Within ML-HSE06, an IrLi6O6Rb(01-15) slab in R-3m (from the bulk band edges) is found to have an electron affinity of 2.41 eV. a Ge4Sc4Se3Te9(-111) slab in P-1 (from the bulk band edges) was studied in ML-HSE06, where its electron affinity equals 4.36 eV. Within ML-HSE06, a P4Rb5RuSn8Zn(11-20) slab in R-3 (from the bulk band edges) is found to have an electron affinity of 2.07 eV. a B2Ca2O7Sn(201) slab in P-42_1m (from the bulk band edges) was studied in ML-r²SCAN, where its electron affinity equals 2.13 eV. an AgHgInSe3(110) slab in C222_1 (from the bulk band edges) was studied in ML-r²SCAN+rVV10, where its electron affinity equals 5.47 eV. a MnNi4O5(01-12) slab in R-3m (from the bulk band edges) was studied in ML-HSE06, where its electron affinity equals 1.62 eV. a double perovskite La2NiO6Ti(010) slab (from the bulk band edges) was studied in ML-r²SCAN+U, where its electron affinity equals 2.76 eV. an As2STe2(01-12) slab in R-3m (from the bulk band edges) was studied in ML-HSE06, where its electron affinity equals 4.18 eV. an O6Si2Zr(20-1) slab in C2/c (from the bulk band edges) was studied in ML-r²SCAN+U, where its electron affinity equals 3.27 eV. an AgC3F3Rb2S3(010) slab in P2_1/c (from the bulk band edges) was studied in ML-r²SCAN, where its electron affinity equals 1.95 eV. a Hf2MoO7(10-1) slab in P-1 (from the bulk band edges) was studied in ML-r²SCAN+rVV10, where its electron affinity equals 4.96 eV. Within ML-r²SCAN, an Ac2Cl3P(100) slab in Pbcn (from the bulk band edges) is found to have an electron affinity of 3.05 eV. Within ML-HSE06, a MnN5Y4(20-1) slab in C2/m (from the bulk band edges) is found to have an electron affinity of 2.17 eV. a GaInLi2Se2Te2(110) slab in C2 (from the bulk band edges) was studied in ML-r²SCAN+rVV10, where its electron affinity equals 3.72 eV. Within ML-HSE06, the (001) surface of Sn2NbO2(CeO3)2Cl in P21 (from the bulk band edges) is found to have an electron affinity of 3.86 eV. a CaS2Se2Tb2(111) slab in P2/m (from the bulk band edges) was studied in ML-r²SCAN+rVV10 (remark: 4f levels left out), where its electron affinity equals 3.79 eV. an ordered Mg0.5Zn0.5S(100) slab in P-4m2 (from the bulk band edges) was studied in ML-r²SCAN+rVV10, where its electron affinity equals 3.36 eV. a C14H14Cl2As4Pb(100) slab in P2_1/c (from the bulk band edges) was studied in ML-r²SCAN+rVV10, where its electron affinity equals 2.74 eV. The (001) surface of MoO(SO4) in P4/n (from the bulk band edges) was studied in ML-HSE06, where its electron affinity equals 4.99 eV. Within ML-r²SCAN, the (101) surface of ThGeS4 in I41/a (from the bulk band edges) is found to have an electron affinity of 4.15 eV. Within ML-r²SCAN, an AsCaCu(001) slab in P4/nmm (from the bulk band edges) is found to have an electron affinity of 1.70 eV. Within ML-HSE06, the (0001) surface of Ba3Am4O9 in R32 (from the bulk band edges) is found to have an electron affinity of 0.53 eV. a BaCd2GeTe4(101) slab in I-42m (from the bulk band edges) was studied in ML-r²SCAN+rVV10, where its electron affinity equals 3.69 eV. an Ac2CN2O2(110) slab in Cmce (from the bulk band edges) was studied in ML-r²SCAN, where its electron affinity equals 1.28 eV. The (001) surface of GeO(TeO4) in Pnma (from the bulk band edges) was studied in ML-r²SCAN, where its electron affinity equals 6.59 eV. Within ML-r²SCAN+rVV10, the (001) surface of In2GaP3 in I-4m2 (from the bulk band edges) is found to have an electron affinity of 3.75 eV. a Cd2O6Rb3Sb(20-1) slab in C2/m (from the bulk band edges) was studied in ML-HSE06, where its electron affinity equals 1.26 eV. a CdSnTe2(100) slab in Pnma (from the bulk band edges) was studied in ML-HSE06, where its electron affinity equals 4.00 eV. The (010) surface of InGaSiTe in Cmmm (from the bulk band edges) was studied in ML-r²SCAN+rVV10, where its electron affinity equals 4.26 eV. Within ML-HSE06, an O7V2Zn2(10-1) slab in P2_1/c (from the bulk band edges) is found to have an electron affinity of 4.56 eV. an As4MgSn2Sr(121) slab in I-4 (from the bulk band edges) was studied in ML-HSE06, where its electron affinity equals 3.54 eV. Within ML-r²SCAN+rVV10, a Ba2MgS4Sn(111) slab in P2/m (from the bulk band edges) is found to have an electron affinity of 2.30 eV.